Output of a DFT surrogate for possibly hypothetical materials

We ran ML-r²SCAN on Cs4UO2(PO4)2 in P42/nmc and found that its mean phonon frequency is 354 cm-1. When Mg₄Se₃O in Pmn2₁, orthorhombic (300 K) is calculated with ML-r2SCAN+rVV10, the isochoric heat capacity is 1.70 MJ/(m³ K).